Estimated by a model fitted to DFT

According to estimated HSE06, Nb on Hf's site next to Ta on Hf's site in monoclinic HfO2 has a binding energy (attraction positive) for Nb_Hf(0) + Ta_Hf(+1) → Nb_Hf–Ta_Hf(+1) of 0.06 eV. According to ML-estimated HSE06, the nearest-neighbour pair of substitutional Li on the Al site and an extra H atom between lattice sites in theta-Al2O3 has a binding energy when E_F lies at the valence band's top of 0.33 eV. According to surrogate HSE06, the nearest-neighbour configuration of the Mn_i defect and Ti substituting for In in bixbyite In2O3 [Ia-3] has a binding energy for E_F pinned at mid-gap of -0.49 eV.